Estimates, from a fitted model

# ML-estimated Debye temperature θ_D [kelvin]; ML-estimated formation enthalpy [eV/atom]; ML-estimated volume per atom [Å³]
DyZn3Sb3 = 233 -0.44 25.3
NdInTe3 = 178 -1.06 32.3
NbAl0.8Sb0.2Ni2 = 274 -0.43 13.58
VReSn = 306 -0.07 17.23
Ba0.42Ni4Sb3.1Sn8.9 = 260 -0.27 22.2
Re0.87Mo0.13 (space group P6_3/mmc) = 385 -0.01 14.77
Cd2Ir2O7 = 407 -1.05 11.78
Ti1.94Ni2Sn1.06 = 375 -0.51 15.02
PtBiS = 201 -0.36 21.1
TaNbVMo = 295 -0.08 16.38
Fe0.9Ni0.1 = 421 -0.01 11.92
Lu6CoS2 = 213 -1.01 22.3
CsIn2Se = 132 -0.66 35.8
PrRh2P2 = 358 -1.16 16.29
Er2Zr2Se7 = 233 -1.75 24.7
La0.94Mn0.4Ru2.6B2 = 356 -0.45 13.89